A fitted model's guesses for possibly hypothetical materials.

[ML-r2SCAN+U] Sr10Fe5WMo4O30 (P-1): hole mass = 3.6 m_e
[ML-r2SCAN, without spin-orbit coupling, over all directions] Ti₃SnO₈ (Immm, orthorhombic): electron effective mass = 1.20 electron masses